Compound	Symmetry	Case	Functional	Remark	Result
monolayer MoS2/NiSi2 (110)	-	-	ML-r2SCAN+rVV10	-	unrelaxed W_sep 0.4 J/m²
KRb3Y4Co4O12	P-1, No. 2	-	ML-hybrid DFT (HSE06)	-	estimated E_g 3.6 eV
a-Al0.58Hf0.26Si0.16O1.71	-	-	ML-r2SCAN+rVV10	a learned potential made the glass	E-modulus 136 GPa
Cu2SiS3	Cmc21, No. 36	copper vacancy migration, ion charge: 1, path: the easiest	ML-r2SCAN on a learned potential's paths	-	E_mig 0.7 eV